Estimates, from a fitted model

compound | ML-estimated energy of formation [eV per atom]
BiSeCl is -0.67
Sc0.15Mg0.85Co2 is -0.10
Zr3Ni is -0.30
Rb3CoBi2O6 is -1.47
RuGe3 is -0.20
In3Ni is -0.17
C3I (space group Fdd2) is 0.42
Mn0.9Cr0.1O2 is -1.86
CeIr2O6 (space group C2/m) is -1.75
TiNb2 is -0.03
Sr9Y2Nb4CuO23 is -3.18
Ca6Cl6 is -2.10
LiGd3 is -0.04
Ti0.96Hf0.04C0.97 (space group Fm-3m) is -0.97
In0.92Ru1.08 is -0.05
ScF2 is -3.69